Predictions of a model fitted to DFT

| formula | functional | remark | band offset VBM(film) − VBM(substrate) [eV] |
|---|---|---|---|
| orthorhombic ScAlO₃(001)/TiO₂(100) [P4₂/mnm] heterojunction | ML-r2SCAN+rVV10 with HSE06 band edges | - | -0.6 |
| R-3c ZnCO3(10-14) on R-3c Ga2O3(0001) | ML-r2SCAN+rVV10 with HSE06 band edges | - | -0.7 |
| P4/nmm SnO(001) on Fm-3m CaS(100) | ML-r2SCAN+rVV10 with HSE06 band edges | - | 1.1 |
| Pa-3 MgSe2(100) on P42/mnm MnF2(110) | ML-r2SCAN+rVV10 with HSE06 band edges | - | 1.6 |
| F-43m ZnTe(110) on P-3m1 SrMg2N2(0001) | ML-r2SCAN+rVV10 with HSE06 band edges | - | -0.2 |
| rhombohedral RbSmSe₂(101̄4)/rhombohedral LaAlO₃(112̄0) heterojunction | ML-r2SCAN+rVV10 with HSE06 band edges | 4f levels left out | 2.4 |
| monoclinic LaVO₄(001)/rhombohedral MnTiO₃(0001) heterojunction | ML-r2SCAN+rVV10 with HSE06 band edges | - | -2.4 |
| antifluorite Na₂O(110)/tetragonal HgCdTe₂(001) [zincblende (100)] heterojunction | ML-r2SCAN+rVV10 with HSE06 band edges | - | -1.1 |
| cubic CsCl(110)/kesterite Cu₂ZnSnS₄(001) heterojunction | ML-r2SCAN+rVV10 with HSE06 band edges | - | -2.6 |
| CaFe2O4-type SrY₂O₄(001)/tetragonal ZnF₂(100) heterojunction | ML-r2SCAN+rVV10 with HSE06 band edges | - | 2.3 |
| cubic InP(110)/cubic C(111) heterojunction, lattice match 3 | ML-r2SCAN+rVV10 with HSE06 band edges | - | 0.1 |
| corundum-type Mg₄Nb₂O₉(0001)/trigonal CaMg₂Sb₂(101̄1) heterojunction | ML-r2SCAN+rVV10 with HSE06 band edges | - | -4.5 |
| rhombohedral RhF₃(011̄2)/cubic Si(100) heterojunction, lattice match 2 | ML-r2SCAN+rVV10 with HSE06 band edges | - | -1.4 |
| rhombohedral KLaO₂(0001)/tetragonal ZnSnP₂(110) heterojunction | ML-r2SCAN+rVV10 with HSE06 band edges | - | 0.4 |
| trigonal Ac₂O₃(011̄1)/rhombohedral Al₄C₃(0001) heterojunction | ML-r2SCAN+rVV10 with HSE06 band edges | - | -2.1 |
| 4H SiC(101̄0)/orthorhombic LaInO₃(100) heterojunction | ML-r2SCAN+rVV10 with HSE06 band edges | - | 1.9 |